Surrogate-model predictions

Q: What does ML-predicted r2SCAN+rVV10 give for orthorhombic V3B4(001)/tetragonal La2O2Te(103) (remark: this method failed a lab check: work of separation)?
A: The ideal work of separation (W_sep) is 1.67 J/m².

Task: estimate the ML-predicted r2SCAN+rVV10 result for orthorhombic ZrGe2(001)/cubic TiN(100).
Answer: ideal work of separation (W_sep) 1.45 J/m²

Q: What does ML-predicted r2SCAN+rVV10 give for Al(001) on Ti-ended Ti2AlC(0001) (211 MAX structure) (remark: this method has passed no lab check, and failed one on pairs that react)?
A: The separation work is 4.08 J/m².

Task: estimate the ML-predicted r2SCAN+rVV10 result for bcc W(110)/tetragonal SrS2(112) (remark: this method failed a lab check: work of separation).
Answer: ideal work of separation (W_sep) 2.92 J/m²

Q: What does ML-predicted r2SCAN+rVV10 give for rocksaline MgMoN2(0001)/orthorhombic Ca2SnO4(010)?
A: The ideal work of separation (W_sep) is 2.55 J/m².

Q: What does ML-predicted r2SCAN+rVV10 give for hexagonal Ta4AlC3(0001)/cubic Yb(100)?
A: The ideal work of separation (W_sep) is 2.56 J/m².

Q: What does ML-predicted r2SCAN+rVV10 give for Cmce Ga(001) on Pm-3n Nb3Sn(111)?
A: The ideal work of separation (W_sep) is 3.75 J/m².

Q: What does ML-predicted r2SCAN+rVV10 give for monoclinic Ni5Ge3(110)/cubic SrO(100) (remark: this method failed a lab check: work of separation)?
A: The ideal work of separation (W_sep) is 1.19 J/m².

Task: estimate the ML-predicted r2SCAN+rVV10 result for rhombohedral SrZrN2(10-14)/scheelite CaWO4(112).
Answer: ideal work of separation (W_sep) 1.01 J/m²

Q: What does ML-predicted r2SCAN+rVV10 give for rhombohedral CdCl2(0001)/orthorhombic Ca3GeO(121)?
A: The ideal work of separation (W_sep) is 0.56 J/m².

Task: estimate the ML-predicted r2SCAN+rVV10 result for the SiO2(100) (rutile type)/Hf(0001) interface (remark: this method failed a lab check: a work of adhesion's change between two substrates).
Answer: separation work 1.41 J/m²

Task: estimate the ML-predicted r2SCAN+rVV10 result for Fm-3m ThN(111) on R-3m Ca2AsI(10-14) (remark: this method failed a lab check: work of separation).
Answer: ideal work of separation (W_sep) 0.96 J/m²